Rough figures, taken from calculations and perturbed at random.

In this work, the Ea for diffusion for vacancy-mediated Sn diffusion on the Ir sublattice in fcc iridium (Fm-3m) at the approximate DFT (r2SCAN) level is 3.83 eV.
As for BaAg5(11-21) [P6/mmm] on a gallium nitride (11-20) [P63mc] substrate (remark: this method failed a lab check: a barrier's change between two metals on one substrate), the Schottky barrier to the conduction band with approximate r²SCAN+rVV10 with HSE06 band edges comes out at about 0.74 eV.
Entry for Be on B's site next to a vacancy of B in BN (F-43m) (remark: Be_B–v_B can rearrange into a lower defect): approximate hybrid DFT (HSE06) pair binding energy (Be_B (q = -1) + V_B (q = -1) → (Be_B-V_B) (q = -2), energy released on pairing) = -0.4 eV.
Estimated valence-band offset (Bi2Al4O9 minus BAsO4) for the Bi2Al4O9(100) [Pbam]/boron arsenate (100) [I-4] interface (approximate r²SCAN+rVV10 with HSE06 band edges): about 5.0 eV.
For reference, the approximate r²SCAN+rVV10 work of separation for cadmium(0001)/TiSi-terminated pentatitanium trisilicide (0001) is 1.5 J/m2.
